Surrogate-model predictions

4H-SiC (P63mc), Ge_C-Ti_C pair / ML-predicted HSE06 (remark: shallow levels aren't counted) / ε(+2/+1) referenced to the valence band edge 0.64 eV
hexagonal La2O3, nearest-neighbor pair of Zr at a La site and Be on the La site / ML-HSE06 (remark: shallow levels aren't counted) / transition level for +3/+2 relative to the VBM 0.31 eV
monoclinic ZrO2, Al_Zr-Ta_Zr pair / estimated HSE06 (remark: shallow levels aren't counted) / ε(+2/+1) referenced to the valence band edge 0.4 eV
monoclinic HfO2, Mn on Hf's site next to W on Hf's site / estimated HSE06 (remark: shallow levels aren't counted) / +3/+2 charge-state transition energy above the VBM 0.64 eV
crystalline InGaZnO4, with Ga and Zn ordered in rows, nearest-neighbor pair of selenium in place of one oxygen atom and selenium at an oxygen site / estimated HSE06 (remark: shallow levels aren't counted) / transition level for +1/0 relative to the VBM 1.31 eV
c-BN, nearest-neighbor pair of Y on the B site and C on the N site / ML-estimated HSE06 (remark: shallow levels aren't counted) / thermodynamic charge transition level (+3/+2) from the valence band 0.08 eV
beta-Ga2O3 (C2/m), nearest-neighbor pair of a Mg atom occupying a Ga site and La at a Ga site / surrogate HSE06 (remark: shallow levels aren't counted) / ε(0/-1) above the valence band maximum 1.09 eV
tetragonal SrTiO3, vacancy on the Sr sublattice adjacent to a single Hf atom replacing Sr / surrogate HSE06 (remark: shallow levels aren't counted) / +2/0 level relative to the VBM 0.6 eV